Neural-network predictions for known or invented materials (not simulated directly)

ML-DFT (r2SCAN) run on trigonal Cu4ZnAl5 in P-3m1, no. 164 finished: plasma energy ħω_p = 6.31 eV
ML-DFT (r2SCAN) run on monoclinic Ce5O2N in C2/c, no. 15 finished: unscreened plasma frequency ωp from the r²SCAN functional = 1.76 eV
ML-DFT (r2SCAN) run on rhombohedral Tb3Mg6Al3Cu7Pd2 in R3, no. 146 finished: plasma energy ħω_p = 3.73 eV
ML-DFT (r2SCAN) run on monoclinic Hf3Sr7 in C2/m, no. 12 finished: plasma energy ħω_p = 1.52 eV
ML-DFT (r2SCAN) run on Ca4MnGaNi8Ge6 in R-3m finished: plasma energy ħω_p = 3.58 eV
ML-DFT (r2SCAN) run on monoclinic UCr5S3 in P21/m, no. 11 finished: plasma energy ħω_p = 1.24 eV
ML-DFT (r2SCAN) run on orthorhombic IrAuSi2 in Pmc21, no. 26 finished: plasma energy ħω_p = 3.99 eV
ML-DFT (r2SCAN) run on TiMn2Pt in P4/mmm finished: plasma energy ħω_p = 4.02 eV
ML-DFT (r2SCAN) run on tetragonal InRhAuGa2 in P4/nmm, no. 129 finished: plasma energy ħω_p = 5.50 eV
ML-DFT (r2SCAN) run on orthorhombic BaSr2Sc2Sn2 in Immm, no. 71 finished: plasma energy ħω_p = 1.49 eV
ML-DFT (r2SCAN) run on SrSc4In2Ga5Ir in I4/mmm finished: plasma energy ħω_p = 2.68 eV
ML-DFT (r2SCAN) run on Li5Zr6Cr3Fe3Ir7 in Pm finished: plasma energy ħω_p = 1.86 eV
ML-r2SCAN+U run on orthorhombic Mn3Cr5O16 in Fmm2, no. 42 finished: plasma energy ħω_p = 0.84 eV
ML-DFT (r2SCAN) run on orthorhombic Mn2SnAl2B2 in Cmmm, no. 65 finished: plasma energy ħω_p = 3.40 eV
ML-DFT (r2SCAN) run on tetragonal TiNi12Rh3 in P4/mmm, no. 123 finished: plasma energy ħω_p = 3.97 eV
ML-DFT (r2SCAN) run on La5Ag4Ga in P4/mmm finished: plasma energy ħω_p = 3.68 eV
ML-DFT (r2SCAN) run on BaGaF6 in Fm-3m finished: plasma energy ħω_p = 0.77 eV
ML-DFT (r2SCAN) run on orthorhombic Tb3Eu9Ge12Ir6Ru2 in Cmcm, no. 63 finished: plasma energy ħω_p = 1.57 eV
ML-DFT (r2SCAN) run on rhombohedral Y4MgAgAl2 in R-3m, no. 166 finished: plasma energy ħω_p = 2.76 eV
ML-DFT (r2SCAN) run on cubic Sc3Ga3C in Fd-3m, no. 227 finished: plasma energy ħω_p = 2.00 eV
ML-DFT (r2SCAN) run on orthorhombic Zr15V4P15Rh12 in Amm2, no. 38 finished: plasma energy ħω_p = 1.76 eV
ML-DFT (r2SCAN) run on monoclinic Ni3AlSi in C2/m, no. 12 finished: plasma energy ħω_p = 4.53 eV
ML-DFT (r2SCAN) run on monoclinic Sr8IrZn2 in C2/m, no. 12 finished: plasma energy ħω_p = 2.01 eV
ML-r2SCAN+rVV10 run on monoclinic RhLi2Bi8 in C2/m, no. 12 finished: plasma energy ħω_p = 3.29 eV
ML-DFT (r2SCAN) run on monoclinic Zr16GaSb7 in Cm, no. 8 finished: plasma energy ħω_p = 2.18 eV
ML-DFT (r2SCAN) run on monoclinic Yb4Mg24Ga3Au8 in P2/m, no. 10 finished: plasma energy ħω_p = 3.33 eV
ML-DFT (r2SCAN) run on orthorhombic Sc4Ti in Cmmm, no. 65 finished: plasma energy ħω_p = 2.07 eV
ML-DFT (r2SCAN) run on tetragonal Y6Si9Ni3Pt15W in P4/mmm, no. 123 finished: plasma energy ħω_p = 2.62 eV
ML-DFT (r2SCAN) run on orthorhombic Zr3TiCo3NiBi14 in Imm2, no. 44 finished: unscreened plasma frequency ωp from the r²SCAN functional = 2.08 eV
ML-DFT (r2SCAN) run on monoclinic Sc8Zn5Pd4Au5 in P2/m, no. 10 finished: plasma energy ħω_p = 3.29 eV
ML-DFT (r2SCAN) run on orthorhombic Zr2PdN in Cmcm, no. 63 finished: plasma energy ħω_p = 3.66 eV
ML-r2SCAN+rVV10 run on orthorhombic Ag3Ge4Bi4S13 in Pmmm, no. 47 finished: plasma energy ħω_p = 2.07 eV